Estimated by a model fitted to DFT

m-hafnium oxide, Ca–N defect pair (Ca$_{Hf}$–N$_{i}$) by ML-predicted HSE06 → E$_{bind}$ ((Ca$_{Hf}$-N$_{i}$)$^{+1}$ from Ca$_{Hf}^{-2}$ + N$_{i}^{+3}$, positive = bound) 2.37 eV
4H-silicon carbide, S–H defect pair (S$_{Si}$–H$_{i}$) by ML-HSE06 → E$_{bind}$ ((S$_{Si}$-H$_{i}$)$^{+3}$ from S$_{Si}^{+2}$ + H$_{i}^{+1}$, positive = bound) -0.74 eV